β-In0.5Ga1.5O3/β-Al1.5In0.25Ga0.25O3 on β-Ga2O3(010) by an ML model of a dielectric-dependent hybrid with spin–orbit coupling (remark: this method failed a lab check) => conduction band discontinuity ΔE_c (positive if higher in the second layer) 1.48 eV
SrZrO3/KNbO3 on NaNbO3(001) by an ML model of a dielectric-dependent hybrid with spin–orbit coupling (remark: this method failed a lab check) => conduction band discontinuity ΔE_c (positive if higher in the second layer) -2.64 eV
NaNbO3/Ba0.5Sr0.5Zr0.5Sn0.5O3 on BaZr0.5Ti0.5O3(001) by an ML model of a dielectric-dependent hybrid with spin–orbit coupling (remark: this method failed a lab check) => conduction band discontinuity ΔE_c (positive if higher in the second layer) 2.93 eV
KTaO3/AgTaO3 on K0.5Ag0.5TaO3(001) by an ML model of a dielectric-dependent hybrid with spin–orbit coupling (remark: this method failed a lab check) => conduction band discontinuity ΔE_c (positive if higher in the second layer) 0.16 eV